Estimates, from a fitted model

# ML-estimated fundamental gap [electronvolts]; ML-estimated Young's modulus [GPa]
CuGa0.98Sn0.02S2: 2.4 100
Li1 O6 Sc1 Te2: 4.2 69
Co1 Mo2 O8 Sm1: 2.1 90
Pb<sub>0.8</sub>Sr<sub>0.2</sub>Se: 0.69 65
C2 Ca1 N2 O2: 4.7 76
Ba2 Ga1 Te4: 1.0 35
Sr<sub>2</sub>Ni<sub>0.9</sub>Mg<sub>0.1</sub>WO<sub>6</sub>: 3.2 180
Al1 Se6 Y3: 2.3 71
Hg<sub>0.3</sub>Zn<sub>0.7</sub>Ga<sub>2</sub>S<sub>4</sub>: 3.2 71
Hg3PSe4I (space group P63mc): 2.2 31
Ge<sub>0.83</sub>Sn<sub>0.17</sub>Sb<sub>2</sub>O<sub>4</sub> (space group R-3m, rhombohedral): 3.0 73
As4P4Ru: 0.71 190
F6 Li2 S1: 5.7 39
Hf1 O8 P2 Sr1: 6.5 110
Al2 H1 Li5 N4: 4.1 160
Fe1 K1 O8 Se2: 2.4 53
Dy1 Rb1 Se3 Zn1 (space group Cmcm, orthorhombic): 2.5 44
Al4 Mg1 Ni1 O8: 4.4 270
Cd2 P10 Si5 Zn3: 2.2 120
La5 O12 Yb3: 4.2 160
B1 Cl1 Eu2 N2: 1.9 71
Br0.3Cl5.7Cs2Sn: 4.4 14
CdBr<sub>0.16</sub>Cl<sub>1.84</sub>: 5.6 28
CsSb5Se8: 1.1 33